Estimates for ideal, clean interfaces

formula, functional, remark, result
Fm-3m Pb(100) on I-42d ZnGeP2(100), surrogate r2SCAN+rVV10, this method failed a lab check: work of separation, ideal work of separation (W_sep) 0.77 J m⁻²
Ni(111) on TiO2-ended SrTiO3(001) (cubic perovskite structure), surrogate r2SCAN+rVV10, this method failed a lab check: a work of adhesion's change between two substrates, separation work 1.55 J m⁻²
Pm-3m ScPd3(100) on Fm-3m Rh(111), surrogate r2SCAN+rVV10, -, ideal work of separation (W_sep) 4.35 J m⁻²
cubic TiN(100) grown on bcc Cs(100), surrogate r2SCAN+rVV10, -, ideal work of separation (W_sep) 0.35 J m⁻²
orthorhombic AuSn4(001) grown on cubic PtAl(100), surrogate r2SCAN+rVV10, -, ideal work of separation (W_sep) 1.58 J m⁻²
Pbcn FeAl3Si2(001) on F-43m AlSb(110), surrogate r2SCAN+rVV10, this method failed a lab check: work of separation, ideal work of separation (W_sep) 1.46 J m⁻²
C2/m Ga2O3(100) on F-43m CuI(100), surrogate r2SCAN+rVV10, -, ideal work of separation (W_sep) 0.4 J m⁻²
hexagonal Ho(0001) grown on hexagonal SrAg5(11-21), surrogate r2SCAN+rVV10, -, ideal work of separation (W_sep) 2.35 J m⁻²
cubic YB12(110) grown on cubic LaRh2(110), surrogate r2SCAN+rVV10, -, ideal work of separation (W_sep) 3.93 J m⁻²
cubic GaP(110) grown on orthorhombic HfGeTe4(010), surrogate r2SCAN+rVV10, -, ideal work of separation (W_sep) 0.35 J m⁻²
tetragonal TiAlN2(001) [rock salt (100)] grown on cubic AgBr(110), surrogate r2SCAN+rVV10, this method failed a lab check: work of separation, ideal work of separation (W_sep) 1.11 J m⁻²
cubic FeNi3(111) grown on TiSi2(001) (Fddd), surrogate r2SCAN+rVV10, -, ideal work of separation (W_sep) 4.39 J m⁻²
tetragonal PdHg(101) grown on orthorhombic Ca2Ge(100), surrogate r2SCAN+rVV10, this method failed a lab check: work of separation, ideal work of separation (W_sep) 1.36 J m⁻²
orthorhombic VB(010) grown on cubic CrN(100), surrogate r2SCAN+rVV10, this method failed a lab check: work of separation, ideal work of separation (W_sep) 4.62 J m⁻²
orthorhombic NbB(111) grown on tetragonal ZnCN2(110), surrogate r2SCAN+rVV10, this method failed a lab check: work of separation, ideal work of separation (W_sep) 1.32 J m⁻²
tetragonal Ta2Se(001) grown on rhombohedral Ba3W2O9(11-20), surrogate r2SCAN+rVV10, this method failed a lab check: work of separation, ideal work of separation (W_sep) 0.34 J m⁻²
cubic Cu3Au(110) grown on tetragonal Pd4S(100), surrogate r2SCAN+rVV10, -, ideal work of separation (W_sep) 3.32 J m⁻²
cubic ScSb(100) grown on orthorhombic Y3Ge4(001), surrogate r2SCAN+rVV10, -, ideal work of separation (W_sep) 1.17 J m⁻²
Ru(0001)/N-ended Ta2N(11−21) (ε-Fe2N type) interface, surrogate r2SCAN+rVV10, "this method has passed no lab check, and failed one on pairs that react", separation work 3.67 J m⁻²
Fm-3m LiBr(110) on P42/mnm MgF2(110), surrogate r2SCAN+rVV10, -, ideal work of separation (W_sep) 0.48 J m⁻²
antifluorite Ir2P(111) grown on orthorhombic Pb3O4(100), surrogate r2SCAN+rVV10, this method failed a lab check: work of separation, ideal work of separation (W_sep) 1.37 J m⁻²
cubic LaSb(100) grown on trigonal PtSe2(0001), surrogate r2SCAN+rVV10, -, ideal work of separation (W_sep) 0.68 J m⁻²
α-Ga(111) grown on orthorhombic Cr3C2(001), surrogate r2SCAN+rVV10, -, ideal work of separation (W_sep) 3.18 J m⁻²
hexagonal Tm(10-10) grown on cubic YMg(110), surrogate r2SCAN+rVV10, -, ideal work of separation (W_sep) 1.96 J m⁻²